Read every value below as a machine-learned estimate of what the stated method would give, not as a calculation or measurement. Some random noise has been added.

Property: segregation energy (final minus initial energy as the dopant leaves the semiconductor interior for the best interface site); system: the Lu/Si(001) heterointerface hosting the Ni interstitial (remark: an idealized interface); estimated r²SCAN value: about -2.3 eV.
Checked the estimated r²SCAN+rVV10 work of separation for Si3N4(0001) (α-silicon nitride structure) covered first with 0.44 ML of H and then with Ir(111) (remark: this method failed its lab check) and got 1.1 J m-2.
In the estimated r²SCAN description of In(101) on N-ended TaN(0001) (tungsten carbide structure) with F at a coverage of 3/4 ML where the two meet (remark: not checked against measurements), the relaxed separation energy per unit area is 1.4 J m-2.
In the estimated r²SCAN description of the Li interstitial located at the Si(001)/WGe2 boundary (remark: an idealized interface), the segregation energy per dopant atom is about -0.7 eV.
For the binding energy of the complex for neutral defects (isolated defects minus complex) of the Nb–O complex (Nb_Ge–O_i) in zinc-blende SiGe (modeled as an ordered alloy), estimated HSE yields 1.9 eV.
This section concerns Al on Hf's site next to interstitial N in HfZrO4 (Pc, an ordered alloy), whose binding energy (positive if they attract) (between neutral defects) in estimated HSE is 2.0 eV.
With exchange and correlation described by estimated r²SCAN, the interfacial work of separation (both surfaces relaxed, impurity retained by the one that binds it more strongly) for the Au(111)/SrF2(111) (fluorite structure) boundary decorated with 8.9 atoms/nm² of Cl (remark: not checked against measurements) is 0.2 J m-2.
System: the Ba(110)/N-ended Ti3AlN(001) (antiperovskite structure) interface after the addition of H at a dose of 6.7e14 cm^-2 (remark: not checked against measurements); functional: estimated r²SCAN; work of separation (relaxed separated slabs minus the joined interface, per unit area, with the impurity on its preferred side): about 1.13 J m-2.
The estimated r²SCAN functional places the separation energy per unit area (after relaxation, impurity kept on the side that minimizes the energy) for the Rh(001)/La2SiO5(-101) (X1 oxyorthosilicate structure) interface after the addition of 0.95 ML of S (remark: not checked against measurements) at about 0.2 J m-2.
Estimated r²SCAN | the Sr/Ge(111) interface with an extra Pd atom between lattice sites (remark: an idealized interface) | bulk-to-interface segregation energy | about -2.2 eV
